Read every value below as a machine-learned estimate of what the stated method would give, not as a calculation or measurement. Some random noise has been added.

Based on estimated r2SCAN+rVV10, the work of separation after relaxation for an interface holding oxygen at a coverage of 1/4 ML between CuZn (110) and GaN (10-10) (remark: this method failed its lab check) is estimated at 1.58 J m⁻².
For selenium on a host lattice site at the Ca/Si (110) interface (remark: an idealized interface), estimated r2SCAN gives the segregation energy (final minus initial energy as the dopant leaves the semiconductor interior for the best interface site) as -2.5 eV.
System: a pair made of interstitial scandium and interstitial sulfur (Sc_i–S_i) in θ-Al2O3; functional: estimated HSE06; binding energy E_b for neutral defects (> 0 is attractive): about 4.8 eV.
Note that the estimated HSE06 binding energy (positive if they attract) (between neutral defects) for a N atom occupying a Si lattice site neighboring a Sn atom occupying a Ge lattice site (NSi–SnGe) in zinc-blende Si₀.₅Ge₀.₅ (alloy in an ordered configuration) is 0.54 eV.
The estimated r2SCAN+rVV10 result for the relaxed adhesion energy (work per area to split the interface, minimized over which surface keeps the impurity) of La (111) deposited over an amount of zirconium equivalent to 1.14 ML on B-terminated ZrB2 (0001) (remark: this method has passed no lab check, and failed one on pairs that react) is 3.4 J m⁻².
Estimated HSE06 binding energy (neutral defects, positive if bound) for the (Mn$_{Si}$–Cr$_{i}$) defect complex in diamond cubic Si: 2.61 eV.
Here the interstitial binding energy (relative to the existing neutral cluster and a distant neutral interstitial, positive if bound) for the silver interstitial bound to the vacancy-dopant cluster S4V in diamond-cubic Ge is given by estimated HSE06 as 1.9 eV.
According to estimated r2SCAN+rVV10, the relaxed separation energy per unit area for the Ta (110)/baddeleyite-type HfO2 (001) junction incorporating 3.2 chromium atoms per square nanometre (remark: this method failed a lab check: a work of adhesion's change between two substrates) equals 2.6 J m⁻².
According to estimated r2SCAN, the interface segregation energy (lowest-energy interface site minus semiconductor bulk site) for an extra vanadium atom between lattice sites at the interface between Rh and Ge (001) (remark: an idealized interface) equals -3.5 eV.
For gallium on a host lattice site at the boundary between Si (111) and a film of LaSe (relaxed from COD 1539378) (remark: an idealized interface), estimated r2SCAN gives the segregation energy as -1.34 eV.
The estimated HSE06 data give the complex binding energy for neutral pair from neutral constituents (> 0 is attractive) for Cl on O's site next to P on O's site in Cu2O (Pn-3m) as about 2.3 eV.
Within estimated r2SCAN, the best-site segregation energy for the In_Si substitutional defect at the Si (110) face beneath a layer of CoSi (FeSi type) (remark: an idealized interface) comes to -1.22 eV.
Property: binding energy of the complex (positive if bound) for neutral defects; system: the chlorine–aluminum complex (Cl_As–Alᵢ) in CuAu-type InGaAs₂ (an ordered alloy); estimated HSE06 value: 0.5 eV.
For the pair binding energy (neutral pair from neutral constituents, positive if bound) for a defect pair of a Sc interstitial defect and P substituting for N in β-Si$_{3}$N$_{4}$, the estimated HSE06 value is about 1.1 eV.
In the case of the Cr-Cu pair (Cr_i–Cu_i) in 3C-gallium monophosphide, the binding energy Eb (energy released on pairing) for neutral defects from estimated HSE06 is 0.3 eV.
The short answer is that the estimated r2SCAN segregation energy (dopant energy at the best interface site minus that inside the semiconductor) for a substitutional indium atom at the interface of Si (111) with an overlayer of AgZn (remark: an idealized interface) is -0.96 eV.
